Surrogate-model predictions

body-centered cubic V(110)/tetragonal KGa3(112) stack
functional: ML-estimated r²SCAN+rVV10
remark: this method failed a lab check: work of separation
interfacial work of separation: 2.68 J m⁻²